crystal & space group & theory & predicted band gap [eV] \\
\hline
Cs2Mg3Cl8 & C2/m, No. 12 & ML-HSE06 hybrid DFT & 6.29 \\
Na4CaU3N8 & R-3m, No. 166 & ML-DD-r2SCANH with spin-orbit coupling & 2.53 \\
Sr2Ti3GeSb4 & I-4, No. 82 & ML-HSE06 hybrid DFT & 0.07 \\
Ta4Ga2O & I41/amd, No. 141 & ML-HSE06 hybrid DFT & 0.00 \\